| Crystal | Method | Valence offset (film less substrate) [eV] |
|---|---|---|
| BaSrTi2O6(100) [perovskite (110)]/KTaO3(110) interface | ML-r2SCAN+rVV10 with HSE06 band edges | 0.24 |
| Bi2O2Te(112)/WSe2(0001) interface | ML-r2SCAN+rVV10 with HSE06 band edges | 0.59 |
| RbCl(100)/AlP(110) interface | ML-r2SCAN+rVV10 with HSE06 band edges | -2.51 |
| GaAs(100)/InGaSb2(001) [zincblende (100)] interface | ML-r2SCAN+rVV10 with HSE06 band edges | -0.43 |
| SrBi2O4(100)/tetragonal ZrO2(100) interface | ML-r2SCAN+rVV10 with HSE06 band edges | 0.51 |
| SnF4(001)/La2SiO5(010) interface | ML-r2SCAN+rVV10 with HSE06 band edges | -4.24 |
| ZnSnSb2(110)/Ba2ZrO4(001) interface | ML-r2SCAN+rVV10 with HSE06 band edges | 2.56 |
| KMgF3(110)/GaAs(100) interface, coincidence cell 2 | ML-r2SCAN+rVV10 with HSE06 band edges | -6.54 |
| NiCl2(0001)/InSb(110) interface | ML-r2SCAN+rVV10 with HSE06 band edges | -3.19 |
| R-3m NaLuS2(10-14) on R-3m Bi2Te3(0001) | ML-r2SCAN+rVV10 with HSE06 band edges | -0.33 |
| Ag2ZnSiS4(010)/BaZnO2(10-10) interface | ML-r2SCAN+rVV10 with HSE06 band edges | 0.59 |
| InNbO4(010)/Ac2O3(0001) interface | ML-r2SCAN+rVV10 with HSE06 band edges | -1.15 |
| BaCu2O2(100)/TaON(100) interface | ML-r2SCAN+rVV10 with HSE06 band edges | 1.83 |
| La2O2S(01-11)/GeSe(100) interface | ML-r2SCAN+rVV10 with HSE06 band edges | -1.79 |
| InTaO4(010)/V2MoO8(010) interface, coincidence cell 2 | ML-r2SCAN+rVV10 with HSE06 band edges | -0.47 |
| GaF3(01-12)/BeO(10-10) interface | ML-r2SCAN+rVV10 with HSE06 band edges | -3.31 |